Within ML-r²SCAN, the Si (100)/ZrIr₂ interface is found to have a γ_int of -0.02 J/m^2.

Within ML-HSE06, F on O's site in InVO4 (space group Cmcm) (remark: further charges may be stable) is found to have a charge-state transition level (0/1-) referenced to the VBM of 4.45 eV.

the RuO₂ (110)–ML PtS₂ interface was studied in ML-r²SCAN+rVV10 with HSE06 band edges (remark: this method failed a lab check), where its n-SBH equals 1.32 eV.

a (010)-oriented LiSr₂Zn₂N₃ surface (space group C2/c, no. 15) (from the bulk band edges) was studied in ML-HSE06, where its VBM depth below vacuum equals 3.21 eV.

a (0001)-oriented Li₂SnS₂ surface (space group P-3m1, no. 164) was studied in ML-r²SCAN, where its γ_surf equals 0.22 J/m^2.

C₁₀H₄Br₂N₂S (space group P-1, no. 2) was studied in ML-HSE06, where its estimated VBM–CBM gap equals 2.88 eV.

Within ML-HSE06, GdCrB₄ (space group P4/mbm, no. 127) is found to have an estimated VBM–CBM gap of 0.00 eV.

Within ML-r²SCAN+rVV10 with HSE06 band edges, the ZnTe (110) [F-43m]/CaCrO₄ (101) [I4₁/amd] heterointerface is found to have a valence band discontinuity ΔE_v (positive if higher in ZnTe) of 2.91 eV.

Na₂CuInF₈ (space group P-1, no. 2) was studied in ML-r²SCAN, where its effective mass of electrons equals 13.1 m0.

Within ML-r²SCAN, amorphous 38.9Y₂O₃-47.3SiO₂-13.7Ta₂O₅ (mol%) (remark: a learned potential made the glass) is found to have a formation energy E_f of -3.38 eV/atom.

Na3Ag2SnF9 (space group P-3m1) was studied in ML-r²SCAN, where its E_form equals -2.38 eV/atom.

Within ML-r²SCAN with hybrid band edges, Nd₀.₇Al₀.₃O₁.₅/GaN (remark: a learned potential made the glass; this method failed a lab check; 4f levels left out) is found to have a conduction band discontinuity (Nd₀.₇Al₀.₃O₁.₅ minus GaN) of 1.73 eV.